Estimated by a model fitted to DFT

4H-SiC, one Na atom in an interstitial position paired with Ag on the Si sublattice at nearest-neighbour distance by ML-estimated HSE06 → neutral binding energy 3.19 eV